Predictions of a model fitted to DFT for materials that may not exist

ML-r²SCAN run on SrAuPd2Dy2 [P4/mmm] finished: bulk modulus (K) = 70 GPa
ML-r²SCAN run on TiSiIr8Pt [P-62m] finished: bulk modulus (K) = 319 GPa
ML-r²SCAN run on Li2PbGeSe4 [I-42m] finished: bulk modulus (K) = 38 GPa
ML-r2SCAN+rVV10 run on C10H16BrN2S4Sb [P-1] finished: bulk modulus (K) = 12 GPa
ML-r2SCAN+rVV10 run on Hf8H8O14As2Sn4 [P21/c] finished: bulk modulus (K) = 62 GPa
ML-r²SCAN run on Hf6ZrSn2 [P-62m] finished: bulk modulus (K) = 112 GPa
ML-r²SCAN run on Al3CoB8Rh7 [Pma2] finished: bulk modulus (K) = 244 GPa
ML-r²SCAN run on NaP3O8 [P21/c] finished: bulk modulus (K) = 27 GPa